Surrogate-model predictions

P-3m1 PtSe2(0001) on R3m NiS(11-20) was studied in ML-predicted r2SCAN+rVV10, where its work of separation W_sep equals 0.4 J/m². Within ML-predicted r2SCAN+rVV10, SrO₂(001) with a Ca₂ZnN₂(001) overlayer is found to have a work of separation W_sep of 1.2 J/m². Within ML-predicted r2SCAN+rVV10, Zr₉S₂(001) with a NbB(010) overlayer is found to have a work of separation W_sep of 4.3 J/m². hexagonal BN(0001) with a TaN(101̄0) [P6̄2m] overlayer was studied in ML-predicted r2SCAN+rVV10 (remark: this method failed a lab check: work of separation), where its work of separation W_sep equals 0.8 J/m². Cu₂CdSiS₄(010) with a CuInO₂(011̄2) overlayer was studied in ML-predicted r2SCAN+rVV10, where its work of separation W_sep equals 0.7 J/m². ZnAl₂O₄(110) with a Zr₅Al₃C(101̄0) overlayer was studied in ML-predicted r2SCAN+rVV10 (remark: this method failed a lab check: work of separation), where its work of separation W_sep equals 2.2 J/m². NdHg(100) with a NbRh₃(100) overlayer was studied in ML-predicted r2SCAN+rVV10, where its work of separation W_sep equals 4.2 J/m². Pbcn W2C(010) on I-42d AgInSe2(110) was studied in ML-predicted r2SCAN+rVV10 (remark: this method failed a lab check: work of separation), where its work of separation W_sep equals 2.1 J/m². Rb₂Se(110) with a LaPt₂(110) overlayer was studied in ML-predicted r2SCAN+rVV10 (remark: this method failed a lab check: work of separation), where its work of separation W_sep equals 0.9 J/m². Within ML-predicted r2SCAN+rVV10, R-3c AlF3(01-12) on Fm-3m KCl(100) is found to have a work of separation W_sep of 0.3 J/m². Within ML-predicted r2SCAN+rVV10, Ag(001) on NiGe(111) (MnP structure) (remark: this method has passed no lab check, and failed one on pairs that react) is found to have a work of separation W_sep of 2 J/m². Within ML-predicted r2SCAN+rVV10, P-421c Pd4S(100) on R-3 MgTiO3(0001) (remark: this method failed a lab check: work of separation) is found to have a work of separation W_sep of 1.2 J/m².